# A fitted model's guesses for known or invented materials (not calculations)

We ran ML-r²SCAN+rVV10 with HSE06 band edges on a film of CdAs2(100) on Ge(111) and found that its valence band step from the substrate to the film is -0.75 eV.